Estimated by a model fitted to DFT

| compound | symmetry | case | method | migration barrier [eV] |
|---|---|---|---|---|
| 4H-SiC | - | tin–vacancy pair moving on the carbon sublattice, singly negative | surrogate HSE06 | 5.06 |
| Ga2O3 | C2/m | Pd migration by the interstitial mechanism, β-phase, charge +4 | surrogate HSE06 | 1.14 |